Estimates for ideal, clean interfaces

We ran estimated r2SCAN+rVV10 on Zr2Ni (101) covered by TbZn (110) and found that its work of interfacial separation is 2.7 J m-2.

When Li (111) covered by NiB (010) is calculated with estimated r2SCAN+rVV10, the work of interfacial separation is 2.3 J m-2.

When ZrCl2 (0001) covered by Ni2In3 (10-10) is calculated with estimated r2SCAN+rVV10 (remark: this method failed a lab check: work of separation), the work of interfacial separation is 0.3 J m-2.

When F-43m GaSb(100) on F-43m TiNiSn(100) is calculated with estimated r2SCAN+rVV10, the work of interfacial separation is 2.8 J m-2.

We ran estimated r2SCAN+rVV10 on tetragonal BaTiO3 (110) covered by ThNiSn (110) and found that its work of interfacial separation is 1.7 J m-2.

We ran estimated r2SCAN+rVV10 on Fm-3m HoS(100) on P6/mmm FeSn(0001) and found that its work of interfacial separation is 1.8 J m-2.

When Cmcm CaAg(010) on P63/mcm Nb5N6(0001) is calculated with estimated r2SCAN+rVV10, the work of interfacial separation is 2.2 J m-2.

We ran estimated r2SCAN+rVV10 on Al (100) covered by TiAl (001) and found that its work of interfacial separation is 4.8 J m-2.